# Estimates from a network trained on simulations for real and hypothetical materials

ML-r2SCAN+rVV10 gives amorphous Ta52Ge25Pd23 oxide (remark: a learned potential made the glass) a ρ of 6.4 g cm⁻³.
ML-r2SCAN with HSE06 band edges predicts that the Y interstitial in B (Pnnm, #58) (remark: further charges may be stable) has a charge-state transition level (+/0) referenced to the VBM of 2.0 eV.
ML-r2SCAN with HSE06 band edges predicts that Ir2Si on ZnSe(001) (remark: this method failed a lab check) has a barrier height Φ_Bn of 1.3 eV.
ML-r2SCAN with HSE06 band edges gives the AlP (001)–HfGe interface (remark: this method failed a lab check) a barrier height Φ_Bn of 0.5 eV.
ML-r2SCAN+rVV10 predicts that ScZr4N6 (Cmcm, #63) has a bulk modulus of 229 GPa.
ML-r2SCAN predicts that SrAgLaS3 (P21/m, #11) has a static dielectric constant of 15.
ML-r2SCAN gives CaRuIrSi2 (I-4m2, #119) a bulk modulus of 136 GPa.
ML-r2SCAN predicts that amorphous NbWTa (atomic ratio Nb:W:Ta = 43:42:15) (remark: a learned potential made the glass) has a ρ of 13.6 g cm⁻³.
ML-r2SCAN+rVV10 gives rhombohedral TlBiS2 (01-12) deposited on cubic Ge (100), coincidence cell 3 (remark: this method failed a lab check) an interface separation energy of 1.0 J/m².
ML-HSE06 with spin–orbit coupling gives a ZnCdSe (Zn fraction 0.5625)/AlGaAs (Al fraction 0.9375) heterostructure on InP(110) (remark: this method failed a lab check) a CBO (Al0.9375Ga0.0625As − Zn0.5625Cd0.4375Se) of 0.6 eV.
ML-r2SCAN predicts that a-SiO2/(Mo,Pm)O_x/a-HfO2 (Mo:Pm = 50:50 in the interlayer) (remark: a learned potential made the glass; this method failed a lab check; the HfO2 is largely crystalline) has a threshold voltage shift of -0.35 V.
ML-r2SCAN gives LaPd4In2Ga (R-3m, #166) a formation enthalpy of -0.7 eV atom⁻¹.
ML-r2SCAN+rVV10 gives the (2 1 0) surface plane of Nb3Al2N (P4132, #213) a work function Φ of 4.0 eV.
ML-RPBE predicts that the (3 1 2) surface plane of Ti4Ni4Si7 (I4/mmm, #139) has a DFT (RPBE) adsorption energy for H* of -0.7 eV.
ML-r2SCAN+rVV10 with HSE06 band edges gives a face-centered cubic Rh (111)/grossite CaAl4O7 (100) Schottky contact (remark: this method failed a lab check) a barrier height Φ_Bn of 2.5 eV.
ML-r2SCAN predicts that H in Cu at 400 K has a Gibbs energy of GB segregation of -0.2 eV.